Properties predicted by machine learning for known or invented materials.

- Sr2Zn5Co4Pd5F4 (P3m1): ML-r²SCAN shear modulus 34 GPa
- Ba₃Sb₂Te₆ (C2/m): ML-r2SCAN+rVV10 bulk modulus 31 GPa
- Fm-3m Yb(100) on R-3m KDyS2(10-14): ML-r2SCAN+rVV10 with HSE06 band edges (remark: this method failed a lab check; 4f levels left out) electron barrier 0.2 eV
- C₈H₁₂Cl₂N₂O₂ (P1̄), (001) surface plane: ML-r2SCAN+rVV10 ionization potential 6.1 eV
- AlTi₃N₄ (R3̄m), neutral N monovacancy (V_N), at the N-rich extreme: ML-r²SCAN defect formation energy 3.1 eV
- film of cubic NaF(100) on tetragonal BaTiO₃(110): ML-r2SCAN+rVV10 with HSE06 band edges valence offset (film less substrate) -2.7 eV
- rhombohedral GaF₃(112̄0)/orthorhombic NbB(111) interface: ML-r2SCAN+rVV10 (remark: this method failed a lab check) work of separation 1.9 J/m²
- BaMn₃F₈ (R3̄m): ML-r2SCAN+U+rVV10 mean electron mass 0.5 electron masses
- C₁₂H₁₁IO₄S (P1̄): ML-r2SCAN+rVV10 hole mass 7 m_e
- Sn (Fd3̄m), dilute Hf solute: ML-r²SCAN heat of solution from its element 2.0 eV
- amorphous Si73Mg27 oxynitride with 77% N: ML-r2SCAN+rVV10 (remark: a learned potential made the glass) formation energy -1.5 eV/atom
- NaTaO3 (R3c), interstitial Na: ML-HSE06 (remark: further charges may be stable) transition level above valence band (+1/0) 4.5 eV
- C₃H₅N₅O₃Zn (Cc): ML-r²SCAN energy of formation -0.5 eV per atom
- C36H34O2 (P-1): ML-r2SCAN+rVV10 hole mass 8 m_e
- Cs₂NbSe₂S (C2/m), (101̄) surface plane, from the bulk band edges: ML-r2SCAN+rVV10 ionization potential 3.4 eV
- SnNb₂AsO₇F (Pc): ML-HSE06 predicted band gap 2.9 eV
- C8H7Cl2N3S (P-1): ML-r²SCAN electronic permittivity 3.1
- NiPd₉Cu₂ (P4/mmm): ML-r²SCAN predicted band gap 0.0 eV
- YIn₃S₆ (R3), (101̄1) surface plane: ML-r²SCAN ionization potential 6.4 eV
- TiSi₂ (Cmcm), (021) surface plane: ML-r²SCAN work function 4.8 eV
- MgAuInS₂ (P3), (0001) surface plane: ML-r²SCAN surface energy 0.3 J/m²
- Au₆GaSn₂ (C2/m), (311) surface plane: ML-r²SCAN work function 4.6 eV
- Bi₁₂SnO₁₉ (R3), (011̄5) surface plane: ML-r2SCAN+rVV10 ionization potential 4.5 eV
- melt-quenched amorphous LuBON (41.6 at.% Lu, 2.7 at.% B, 34.6 at.% O and 21.2 at.% N): ML-r2SCAN+rVV10 (remark: a learned potential made the glass) Young's modulus 117 GPa
- Os₂Te (Pbcn), (010) surface plane: ML-BEEF-vdW, on RPBE's structures adsorption energy of CH3 by BEEF-vdW 1.1 eV
- CaₓPb₁₋ₓZrO₃ (x = 0.5)/PbSnO₃ heterojunction, pseudomorphic on BaSnO₃(001): an ML model of a dielectric-dependent hybrid + spin-orbit coupling (remark: this method failed a lab check) hole barrier from the first layer into the second 0.4 eV
- SrGeSeO₆ (P312): ML-r²SCAN (remark: without LO-TO splitting) top optical phonon 727 cm⁻¹
- Pnma Sb2S3(100) on R-3m B(11-20): ML-r2SCAN+rVV10 (remark: this method failed a lab check) work of separation 1.7 J/m²
- ML BiOBr supported on Cu(100): ML-r2SCAN+rVV10 unrelaxed work of separation 0.5 J/m²
- C₈H₅BrCl₃N₃ (P2₁/m), neutral H monovacancy (V_H), at the H-rich extreme: ML-r2SCAN+rVV10 defect formation energy 2.0 eV
- AlAs/In0.1875Ga0.8125As0.3125P0.6875 on GaAs(110): ML-HSE06 + spin-orbit coupling (remark: this method failed a lab check) electron barrier from the first layer into the second 0.0 eV
- melt-quenched amorphous SiMgON (25.6 at.% Si, 15.7 at.% Mg, 42.3 at.% O and 16.4 at.% N): an ML model of a learned potential density 2.7 g/cm³